# A fitted model's guesses for real and hypothetical materials

When the AlAs (001)–CaSi interface is calculated with ML-r²SCAN with HSE06 band edges (remark: this method failed a lab check), the Schottky barrier Φ_n is 0.60 eV. We ran ML-r²SCAN with HSE06 band edges on the 3C-SiC (001)–Lu interface (remark: this method failed a lab check) and found that its Schottky barrier Φ_n is 0.36 eV. When the AlGaN2 (000-1)–Sc3Si5 interface is calculated with ML-r²SCAN with HSE06 band edges (remark: this method failed a lab check), the Schottky barrier Φ_n is 1.24 eV. We ran ML-r²SCAN with HSE06 band edges on the AlN (10-10)–La2Ni3 interface (remark: this method failed a lab check) and found that its Schottky barrier Φ_n is 2.74 eV. We ran ML-r²SCAN with HSE06 band edges on Nb3In on GaN(0001) (remark: this method failed a lab check) and found that its Schottky barrier Φ_n is 0.65 eV. We ran ML-r²SCAN with HSE06 band edges on the ZnTe (110)–YCu2 interface (remark: this method failed a lab check) and found that its Schottky barrier Φ_n is 0.74 eV. We ran ML-r²SCAN with HSE06 band edges on the c-BN (001)–NbPt2 interface (remark: this method failed a lab check) and found that its Schottky barrier Φ_n is 3.45 eV. We ran ML-r²SCAN with HSE06 band edges on the InAlP2 (001)–VGe2 interface (remark: this method failed a lab check) and found that its Schottky barrier Φ_n is 1.11 eV. We ran ML-r²SCAN with HSE06 band edges on the 4H-SiC (0001)–TiCu interface (remark: this method failed a lab check) and found that its Schottky barrier Φ_n is 1.22 eV. When Nb4N5 on ZnO(000-1) is calculated with ML-r²SCAN with HSE06 band edges (remark: this method failed a lab check), the Schottky barrier Φ_n is 0.17 eV. When the β-Ga2O3 (100)–AuZn interface is calculated with ML-r²SCAN with HSE06 band edges (remark: this method failed a lab check), the Schottky barrier Φ_n is 0.45 eV. We ran ML-r²SCAN with HSE06 band edges on Ru2Si on CdTe(001) (remark: this method failed a lab check) and found that its Schottky barrier Φ_n is 0.49 eV.